Predictions of a model fitted to DFT for possibly hypothetical materials (not first-principles results).

an ML model of the study of adsorption in HSE06+D4 (starting from r²SCAN's structures) run on (110)-oriented cubic SnSi surface (space group F-43m) finished: HSE06-D4 E_ad of H = -0.47 eV